- La$_8$Y$_4$ZnCo$_2$Pt$_3$ [Cm, no. 8]: ML-DFT (r2SCAN) E$_f$ -0.46 eV atom⁻¹
- Co$_{72}$Zr$_{17}$B$_{11}$ metallic glass: ML-DFT (r2SCAN) (remark: a learned potential made the glass; the modulus is about 15% above a fully relaxed glass's) tensile modulus 143 GPa
- junction between β-In$_{0.5}$Al$_{1.5}$O$_3$ and β-AlGa$_{0.75}$In$_{0.25}$O$_3$ on β-Ga$_2$O$_3$($\bar{2}$01): an ML model of a dielectric-dependent hybrid + spin-orbit coupling (remark: this method failed a lab check) conduction band offset of β-AlIn$_{0.25}$Ga$_{0.75}$O$_3$ with respect to β-Al$_{1.5}$In$_{0.5}$O$_3$ -0.38 eV
- LiAsF$_6$ [R$\bar{3}$, no. 148], F self-interstitial: ML-r2SCAN with HSE06 band edges (remark: further charges may be stable) (-/0) thermodynamic transition level above the valence band edge 4.15 eV
- rhombohedral magnesium titanate (01$\bar{1}$2) with an orthorhombic copper antimony disulfide (001) overlayer: ML-r2SCAN+rVV10 with HSE06 band edges valence band offset of CuSbS$_2$ with respect to MgTiO$_3$ 2.51 eV
- In$_2$Se$_5$ [Cc, no. 9], In-on-Se antisite, defect formation energy minimized over growth conditions: ML-r2SCAN with HSE06 band edges (remark: further charges may be stable) defect formation enthalpy with the Fermi energy at midgap 1.39 eV
- TiAsO$_4$ [P$\bar{4}$2$_1$m, no. 113]: ML-r2SCAN+U (remark: without LO-TO splitting) highest-frequency Γ mode without LO–TO splitting 829 cm-1
- Zr$_5$Cr$_3$O(10$\bar{1}$0) surface [P6$_3$/mcm, no. 193]: ML-DFT (PBEsol) E$_{vac}$ − E$_F$ 3.73 eV